Estimated by a model fitted to DFT

Crystal	Theory	Remark	W_sep [J m⁻²]
V(110) bonded to TiSi2(111) (C54 type)	surrogate r2SCAN+rVV10	this method has passed no lab check, and failed one on pairs that react	4.2
Pm-3m YPt3(110) on Cmcm VB(001)	surrogate r2SCAN+rVV10	-	4.88
P63/mmc VP(10-10) on I-4 ZnGa2Te4(100)	surrogate r2SCAN+rVV10	this method failed a lab check: work of separation	0.73
hexagonal ZnS(10-10) on trigonal SrZn2As2(0001)	surrogate r2SCAN+rVV10	-	0.56
hexagonal NiSb(10-10) on tetragonal MoO2(101)	surrogate r2SCAN+rVV10	-	1.3
La(001) on LiF(110) (rock salt structure)	surrogate r2SCAN+rVV10	this method failed a lab check: a work of adhesion's change between two substrates	0.62
β-Mo2N(001) on CsCl-type TbZn(100)	surrogate r2SCAN+rVV10	-	3.36
Pm-3m ThTe(111) on Pm-3m ZrIr3(100)	surrogate r2SCAN+rVV10	-	4.14
hexagonal Ta5N6(0001) on fcc Pb(100)	surrogate r2SCAN+rVV10	-	1.95
Re(0001) bonded to Si-terminated FeSi-structured CoSi(111)	surrogate r2SCAN+rVV10	this method has passed no lab check, and failed one on pairs that react	4.32
Ag(001) on YSi(111) (CrB structure)	surrogate r2SCAN+rVV10	this method has passed no lab check, and failed one on pairs that react	1.84
hexagonal Be(10-11) on hexagonal LaGa2(0001)	surrogate r2SCAN+rVV10	-	2.38
tetragonal Mn2Au(103) on orthorhombic Na3AgO2(011)	surrogate r2SCAN+rVV10	this method failed a lab check: work of separation	1.62
Pm-3m TmAu(111) on Fm-3m LaSe(100)	surrogate r2SCAN+rVV10	-	1.47
tetragonal CdSnAs2(110) on rhombohedral BaGeF6(10-10)	surrogate r2SCAN+rVV10	-	0.27
Pt(111) bonded to Ti-terminated Mn5Si3-structured Ti5Si3(10−11)	surrogate r2SCAN+rVV10	this method has passed no lab check, and failed one on pairs that react	5.42
Im-3m W(100) on Pnma CaSnO3(001)	surrogate r2SCAN+rVV10	this method failed a lab check: work of separation	3.73
hcp Os(0001) on trigonal CaZn2P2(0001)	surrogate r2SCAN+rVV10	this method failed a lab check: work of separation	2.2
orthorhombic Pd3Te2(010) on kesterite Cu2ZnSnS4(100)	surrogate r2SCAN+rVV10	this method failed a lab check: work of separation	1.47
Fd-3m LuIr2(111) on Fm-3m La(111)	surrogate r2SCAN+rVV10	-	3.78
hexagonal Hf5Si3(10-10) on tetragonal BiOF(001)	surrogate r2SCAN+rVV10	this method failed a lab check: work of separation	2.26
CsCl-type SmRh(100) on hexagonal Re(10-11)	surrogate r2SCAN+rVV10	-	4.7
tetragonal Ta2B(101) on cubic BaO(100)	surrogate r2SCAN+rVV10	this method failed a lab check: work of separation	2.03
trigonal MgO2H2(0001) on trigonal Li2CeP2(0001)	surrogate r2SCAN+rVV10	-	0.48